Output of a DFT surrogate for real and hypothetical materials:

Q: What does ML-r²SCAN+U give for a (31-1)-oriented Ni$_3$HfO$_5$ surface [Cm, monoclinic] (from the bulk band edges)?
A: The ionization potential is 5.45 eV.

Q: What does ML-r²SCAN give for the α-Ga$_2$O$_3$(0001)/LuB$_2$ interface?
A: The interface energy is -4.11 J/m².

Q: What does ML-r²SCAN give for a (20-21)-oriented Ba$_2$NdN$_2$ surface [P-3m1, trigonal]?
A: The surface energy is 0.34 J/m².

Task: estimate the ML-r²SCAN+rVV10 result for the (21-32) surface of KSc2O2N [P-3m1].
Answer: ionization potential 3.18 eV